These calculated values have been blurred a little, so none is exact

With approximate hybrid DFT (HSE06), we obtain for Mg on Hf's site next to N on O's site in monoclinic HfO2 (space group P21/c) (remark: Mg_Hf–N_O(+3) has rearranged away from the named sites; the host may rearrange around N_O(+3)) a binding energy (positive if they attract) (Mg_Hf(0) + N_O(+3) → Mg_Hf–N_O(+3)) of 3.56 eV.